Estimates from a network trained on simulations for materials that may not exist

| Formula | Theory | Remark | Conduction band step from the first layer to the second layer [eV] |
|---|---|---|---|
| Sr0.5Pb0.5HfO3–LaSc0.75Y0.25O3 heterointerface, pseudomorphic on LaInO3(001) | an ML model of a dielectric-dependent hybrid + spin-orbit coupling | this method failed a lab check | 1.28 |
| BaZrO3–BiYO3 heterointerface, pseudomorphic on PbSnO3(001) | an ML model of a dielectric-dependent hybrid + spin-orbit coupling | this method failed a lab check | -0.26 |
| KTa0.5Sb0.5O3/SrTiO3 on SrTiO3(001) | an ML model of a dielectric-dependent hybrid + spin-orbit coupling | this method failed a lab check | -1.13 |
| NaTaO3–PbGeO3 heterointerface, pseudomorphic on SrTiO3(001) | an ML model of a dielectric-dependent hybrid + spin-orbit coupling | this method failed a lab check | -2.41 |
| Ba0.5Pb0.5TiO3–Sr0.5Pb0.5Zr0.25Sn0.75O3 heterointerface, pseudomorphic on NaTaO3(001) | an ML model of a dielectric-dependent hybrid + spin-orbit coupling | this method failed a lab check | 1.41 |
| AgNbO3–PbTiO3 heterointerface, pseudomorphic on Y0.5Bi0.5Ga0.25Lu0.75O3(001) | an ML model of a dielectric-dependent hybrid + spin-orbit coupling | this method failed a lab check | 0.45 |
| SrZrO3–CaSn0.5Ge0.5O3 heterointerface, pseudomorphic on AgNbO3(001) | an ML model of a dielectric-dependent hybrid + spin-orbit coupling | this method failed a lab check | -1.55 |
| KTa0.25Sb0.75O3–KTa0.75Sb0.25O3 heterointerface, pseudomorphic on LaGaO3(001) | an ML model of a dielectric-dependent hybrid + spin-orbit coupling | this method failed a lab check | 0.93 |
| Y0.5Bi0.5InO3–Ba0.5Sr0.5TiO3 heterointerface, pseudomorphic on LaAlO3(001) | an ML model of a dielectric-dependent hybrid + spin-orbit coupling | this method failed a lab check | -1.58 |
| KNbO3–YScS3 heterointerface, pseudomorphic on La0.5Bi0.5Al0.25In0.75O3(001) | an ML model of a dielectric-dependent hybrid + spin-orbit coupling | this method failed a lab check | 1.85 |
| KTa0.25Sb0.75O3–LaAl0.25Sc0.75O3 heterointerface, pseudomorphic on NdScO3(001) | an ML model of a dielectric-dependent hybrid + spin-orbit coupling | this method failed a lab check | 3.91 |
| Ba0.5Sr0.5TiO3–LaSc0.75Lu0.25O3 heterointerface, pseudomorphic on PbZr0.25Sn0.75O3(001) | an ML model of a dielectric-dependent hybrid + spin-orbit coupling | this method failed a lab check | 2.81 |
| β-In0.5Ga1.5O3–β-Ga2O3 heterointerface, pseudomorphic on β-Ga2O3(001) | an ML model of a dielectric-dependent hybrid + spin-orbit coupling | this method failed a lab check | 0.34 |
| KTaO3–SrGeO3 heterointerface, pseudomorphic on LaAl0.75Ga0.25O3(001) | an ML model of a dielectric-dependent hybrid + spin-orbit coupling | this method failed a lab check | -1.14 |
| β-Al1.25In0.25Ga0.5O3–β-Al0.25Ga1.75O3 heterointerface, pseudomorphic on β-AlIn0.25Ga0.75O3(010) | an ML model of a dielectric-dependent hybrid + spin-orbit coupling | this method failed a lab check | -0.49 |
| SrZr0.75Sn0.25O3/AgTa0.5Sb0.5O3 on La0.5Bi0.5Al0.25In0.75O3(001) | an ML model of a dielectric-dependent hybrid + spin-orbit coupling | this method failed a lab check | -1.91 |
| CaHf0.5Ti0.5O3/Y0.5Bi0.5ScO3 on Ba0.5Pb0.5Sn0.5Ti0.5O3(001) | an ML model of a dielectric-dependent hybrid + spin-orbit coupling | this method failed a lab check | 0.45 |
| β-Ga2O3–β-AlGaO3 heterointerface, pseudomorphic on β-Al0.25In0.25Ga1.5O3(−201) | an ML model of a dielectric-dependent hybrid + spin-orbit coupling | this method failed a lab check | 0.82 |
| KTaO3/BiIn0.25Lu0.75O3 on Ba0.5Ca0.5SnO3(001) | an ML model of a dielectric-dependent hybrid + spin-orbit coupling | this method failed a lab check | 0.97 |
| BaHf0.25Ti0.75O3/SrZr0.25Ti0.75O3 on BaSnO3(001) | an ML model of a dielectric-dependent hybrid + spin-orbit coupling | this method failed a lab check | 0.19 |
| K0.5Ag0.5Ta0.75Nb0.25O3/AgNb0.25Sb0.75O3 on NdScO3(001) | an ML model of a dielectric-dependent hybrid + spin-orbit coupling | this method failed a lab check | -0.90 |
| PbSnO3–Ca0.5Pb0.5SnO3 heterointerface, pseudomorphic on PbSnO3(001) | an ML model of a dielectric-dependent hybrid + spin-orbit coupling | this method failed a lab check | 0.28 |
| Ca0.5Pb0.5Zr0.5Ge0.5O3–Ba0.5Ca0.5Zr0.25Hf0.75O3 heterointerface, pseudomorphic on BaGeO3(001) | an ML model of a dielectric-dependent hybrid + spin-orbit coupling | this method failed a lab check | -0.10 |
| NaSbO3–BiAl0.25Sc0.75O3 heterointerface, pseudomorphic on SrTiO3(001) | an ML model of a dielectric-dependent hybrid + spin-orbit coupling | this method failed a lab check | 1.75 |